Predictions of a model fitted to DFT for real and hypothetical materials (not first-principles results):

Crystal; Space group; Functional; Static permittivity
CaSi2O5; Pnma; ML-r2SCAN+rVV10; 6.37
aluminum arsenate; I41md; ML-r2SCAN; 12.6